Predictions of a model fitted to DFT for materials that may not exist.

We ran ML-RPBE on the (10-11) surface of V6SbGa [R-3m, rhombohedral] and found that its E_ads(H) from RPBE is -0.9 eV.

When the (130) surface of P16SN24O3 [Pnnm, orthorhombic] (from the bulk band edges) is calculated with ML-r²SCAN, the E_vac − E_VBM is 7.0 eV.

We ran ML-r2SCAN with HSE06's shift on amorphous Zr25S61Te14 (remark: a learned potential made the glass; this method failed a lab check) and found that its estimated Tauc band gap is 1.6 eV.

We ran ML-r2SCAN+rVV10 on 1L-MoS2 contacted by NiSi2 (111) and found that its unrelaxed work of separation W_sep is 0.4 J m⁻².

When glassy Al0.77Hf0.15Si0.08O0.91N0.47 is calculated with ML-r2SCAN+rVV10 (remark: a learned potential made the glass), the elastic modulus (E) is 177 GPa.

When the (210) surface of Mg3ZnS4 [P-43m] is calculated with ML-r²SCAN, the E_vac − E_VBM is 6.1 eV.

We ran ML-r²SCAN on amorphous Hf86Pb14 oxide (remark: a learned potential made the glass) and found that its DC dielectric constant is 20.

We ran ML-r2SCAN+rVV10 on the (011) surface of InBiS4 [P2/m, monoclinic] and found that its E_surf is 0.3 J m⁻².

We ran ML-r2SCAN+rVV10 on glassy Ta2O5-HfO2 (molar ratio 49.3:50.7) (remark: a learned potential made the glass) and found that its elastic modulus (E) is 106 GPa.

When the (100) surface of Ca5Ni2 [C2/c] is calculated with ML-r²SCAN, the vacuum work function is 2.7 eV.

When RbCeSeS [R3m] is calculated with ML-r2SCAN+rVV10, the average electron effective mass is 12 m0.

We ran ML-r2SCAN+rVV10 on glassy ZrO2-HfO2-SiO2-Y2O3 (molar ratio 43.5:38.3:14.5:3.6) (remark: a learned potential made the glass) and found that its formation energy relative to the pure elements is -3.6 eV atom⁻¹.

When Fm-3m Ca(110) on P-1 Ca2V2O7(001) is calculated with ML-r2SCAN+rVV10 (remark: this method failed a lab check), the ideal work of separation is 2.2 J m⁻².

When amorphous Hf77Ir14Ge9 oxide is calculated with ML-r²SCAN (remark: a learned potential made the glass), the DC dielectric constant is 17.

When NaLu(Ti2O4)2·4H2O [I41/a] is calculated with ML-r2SCAN+rVV10, the hole effective mass is 9 m0.

We ran ML-r2SCAN+D3 on amorphous As17Ga9Se74 (remark: a learned potential made the glass) and found that its energy of formation (E_form) is -0.1 eV atom⁻¹.

We ran ML-r2SCAN+rVV10 on Na(110) on NaTaO3(001) (orthorhombic perovskite structure) (remark: this method failed a lab check) and found that its ideal work of separation is 0.8 J m⁻².

We ran ML-r2SCAN with HSE06's shift on glassy SiO2-Y2O3-Al2O3 (molar ratio 81:14.3:4.8) (remark: a learned potential made the glass; this method failed a lab check) and found that its estimated Tauc band gap is 6.6 eV.

We ran ML-r2SCAN+rVV10 on Mg4Sb2Te [Cm, monoclinic] and found that its average electron effective mass is 0.3 m0.

We ran ML-r2SCAN+rVV10 with HSE06 band edges on a film of Co (10-10) (P63/mmc) on Sr2PdO3 (001) (Immm) (remark: this method failed a lab check) and found that its n-type Schottky barrier height is 0.5 eV.

When K2PdCl6 (111) (Fm-3m) grown on SrF2 (111) (Fm-3m) is calculated with ML-r2SCAN+rVV10 with HSE06 band edges, the band offset VBM(K2PdCl6) − VBM(SrF2) is 1.6 eV.

We ran ML-PBEsol on Pd15Ru4Zr13N6 [Pm-3m, cubic] and found that its estimated bandgap energy is 0.0 eV.

We ran ML-r2SCAN with HSE06's shift on glassy Se43Te34Zr23 (remark: a learned potential made the glass; this method failed a lab check) and found that its estimated Tauc band gap is 1.1 eV.

When a Sr3Mo gate on a-HfSiO4 is calculated with ML-r²SCAN (remark: a learned potential made the glass), the unrelaxed work of separation is 2.7 J m⁻².